Values estimated by a neural network for real and hypothetical materials

[ML-r2SCAN] La₃Sr on a-Al₂O₃ (remark: a learned potential made the glass): unrelaxed work of separation = 2.9 J/m²
[ML-r2SCAN] PdGe on AlSb(110): interface energy = 0.4 J/m²